- hexagonal Zr2Nb2N5 (P63/mmc, No. 194): ML-r²SCAN formation energy -1.5 eV/atom
- orthorhombic bismuth(III) carbonate (Bi2(CO3)3) (Cccm, No. 66): ML-r²SCAN hole mass 1.5 m_e
- monoclinic SnIrS (P21/c, No. 14): ML-r²SCAN formation energy -0.5 eV/atom
- orthorhombic RbNd2AgS4(130) (Cmcm, No. 63): ML-r2SCAN+rVV10 (remark: 4f levels left out) ionization energy 4.7 eV
- tetragonal SrAgCu2F8 (I-4, No. 82): ML-r²SCAN predicted band gap 0.2 eV
- monoclinic OsVTe3 (P21/m, No. 11): ML-r2SCAN+rVV10 bulk modulus 41 GPa
- Pb(111)/Zr-terminated SrZrO3(101) (orthorhombic perovskite structure) stack: ML-r2SCAN+rVV10 (remark: this method failed a lab check) work of separation 0.6 J/m²
- tetragonal yttrium tantalate (YTaO4) (I41/amd, No. 141), interstitial tantalum: ML-r2SCAN with HSE06 band edges (remark: further charges may be stable) transition level above valence band (+1/0) 4.6 eV
- Si0.75Ge0.21875Sn0.03125/Ge1−xSnx (x = 0.0625) interface on a (110) Si0.125Ge0.875 substrate: ML-HSE06 with spin–orbit coupling (remark: this method failed a lab check) electron barrier from the first layer into the second 0.2 eV
- Hf2Au contact on InAlP2(001): ML-r2SCAN with HSE06 band edges (remark: this method failed a lab check) electron barrier 0.9 eV
- orthorhombic Pr2ZrS5 (Pnma, No. 62): ML-r²SCAN mean electron effective mass 0.8 m_e
- orthorhombic Be2ZnCu3As3 (Pmmm, No. 47): ML-r2SCAN, quasi-harmonic to first order mean linear thermal expansion at 300 K by r2SCAN 18 10⁻⁶/K
- chalcopyrite BeSnP2, vanadium dopant on a tin site: ML-r2SCAN with HSE06 band edges (remark: further charges may be stable) transition level above valence band (0/-1) 0.6 eV
- Sc2PS (R-3m): ML-r²SCAN formation energy -2.0 eV/atom
- trigonal MgZrN2 (P3m1, No. 156): ML-r²SCAN electronic permittivity by r2SCAN 6.6
- amorphous Ta47Ti38Mo15 oxide: ML-r2SCAN with HSE06's shift (remark: a learned potential made the glass; this method failed a lab check) predicted Tauc gap 4.1 eV
- a-Ta0.84Ti0.16O2.42: ML-r2SCAN+rVV10 (remark: a learned potential made the glass) formation energy -3.1 eV/atom
- orthorhombic CsNbB2O6 (Pmn21, No. 31), hydrogen at an interstitial site: ML-HSE06 (remark: further charges may be stable) transition level above valence band (0/-1) 4.3 eV
- Cs2RbTiF6 (P-1): ML-r2SCAN+U bulk modulus 31 GPa
- Pt(001)/Li2CO3(001) (zabuyelite structure) stack: ML-r2SCAN+rVV10 with HSE06 band edges electron barrier 4.9 eV
- hexagonal WS2(0001) on top of orthorhombic PtF4(110), fit 3: ML-r2SCAN+rVV10 with HSE06 band edges valence offset (film less substrate) 1.9 eV
- H in Cu at 800 K: ML-r²SCAN free energy of segregation to grain boundaries -0.2 eV
- orthorhombic arsenic (As) (Pnnm, No. 58): ML-r²SCAN mean lattice thermal conductivity with one isotope of each element at 300 K by the Boltzmann equation in r2SCAN 12 W/(m K)
- β-Al1.25In0.25Ga0.5O3/β-(AlxGa1−x)2O3 (x = 0.625) interface on a (001) β-Al0.75Ga1.25O3 substrate: an ML model of a dielectric-dependent hybrid with spin–orbit coupling (remark: this method failed a lab check) electron barrier from the first layer into the second 0.5 eV
- monoclinic Y3Au4Zn7 (C2/m, No. 12): ML-r²SCAN shear modulus 27 GPa
- BaNd2Sc2TiO9 (Cmmm), (110) surface, from the bulk band edges: ML-r2SCAN+U (remark: 4f levels left out) ionization energy 5.0 eV
- Sc(0001)/N-terminated Ta2N(−12−11) (ε-Fe2N structure) stack: ML-r2SCAN+rVV10 (remark: this method failed a lab check) work of separation 3.9 J/m²
- orthorhombic K12Ir4O17 (Pmm2, No. 25), potassium vacancy diffusion, ion charge: 3, path: the easiest: ML-r2SCAN on a learned potential's paths migration barrier 0.5 eV
- hexagonal BaGaSi (P63/mmc, No. 194): ML-r²SCAN formation energy -0.6 eV/atom
- tetragonal Cs3ReO4(101) (I-42m, No. 121): ML-r²SCAN ionization energy 2.0 eV
- Fe(110) on MgB2(10−11) (aluminium diboride structure): ML-r2SCAN+rVV10 (remark: this method failed a lab check) work of separation 3.5 J/m²
- BaSnO3/Ba0.5Sr0.5TiO3 on LaGaO3(001): an ML model of a dielectric-dependent hybrid with spin–orbit coupling (remark: this method failed a lab check) electron barrier from the first layer into the second 0.4 eV